Estimates, from a fitted model

Columns: ML-estimated mean atomic volume [Å³]; ML-estimated modulus of rigidity [GPa]; ML-estimated temperature of fusion [K]
GaH10N2OF5 (Pbcn) | 8.2 15 497
monoclinic ZrH<sub>6</sub>Se<sub>2</sub>C<sub>4</sub>Cl<sub>4</sub> (P2<sub>1</sub>/c) | 17.0 5.4 459
In3Y8Rh | 28 31 1434
tetragonal Mg<sub>5</sub>Si<sub>3</sub> (I4/mcm) | 21 45 1314
orthorhombic ScC<sub>8</sub>BrO<sub>8</sub> (Pbcn) | 16.5 11 759
C<sub>9</sub>H<sub>4</sub>N<sub>2</sub>OTe | 12.3 6.9 612
PtTlCu<sub>2</sub> | 15.0 31 1087
monoclinic CuAlSrCl<sub>7</sub> (P2/c) | 26 8.0 643
GeCrMoO7 (P-1) | 13.8 33 1322
Al0.91In0.09P | 21 45 2054
Mg<sub>2</sub>P | 20 35 1479
Bi<sub>2</sub>ErS<sub>4</sub>I | 26 21 1293
SrGd2RuO5 | 13.6 65 2122
TmCa<sub>3</sub>CNCl<sub>2</sub> | 19.9 41 1635
Dy<sub>2</sub>CsCl<sub>7</sub> | 30 10 989
monoclinic InNa<sub>3</sub>B<sub>2</sub>O<sub>6</sub> (P2<sub>1</sub>/c) | 11.3 34 1449
AgInI4 | 40 6.4 604
Zr4Ga2H14Se5As2 | 15.1 20 812
K<sub>2</sub>Te<sub>3</sub>H<sub>3</sub>C<sub>3</sub>S<sub>4</sub>O<sub>6</sub> | 18.2 9 552
Fe2Si0.92Al0.08O4 | 10.9 51 1617
Co<sub>3</sub>Na<sub>2</sub>S<sub>2</sub> | 16.7 27 1123
LaAsSO | 21 31 1507
PtFe<sub>2</sub>Ce<sub>2</sub>C | 17.4 38 1480
orthorhombic ZnAlC<sub>2</sub>N<sub>3</sub>F<sub>5</sub> (Imma) | 13.2 21 685
La<sub>0.5</sub>Sr<sub>0.5</sub>Fe<sub>0.28</sub>Ni<sub>0.72</sub>O<sub>3</sub> | 11.5 67 1656
Zn<sub>5</sub>Y<sub>2</sub>Ca<sub>2</sub>O<sub>10</sub> | 12.8 54 1951
Tm<sub>2</sub>GeO<sub>2</sub>N<sub>2</sub> | 14.0 60 2109
Al<sub>2</sub>Ca<sub>2</sub>Ge<sub>2</sub>O<sub>9</sub> | 11.3 77 1845
TlTmS<sub>2</sub> | 25 28 1595
orthorhombic GdH<sub>5</sub>Se<sub>2</sub>O<sub>8</sub> (P2<sub>1</sub>2<sub>1</sub>2<sub>1</sub>) | 11.5 18 708
VBe<sub>4</sub>NaO<sub>7</sub> | 10.0 56 1456
Co<sub>3</sub>Mn<sub>5</sub> | 12.2 79 1538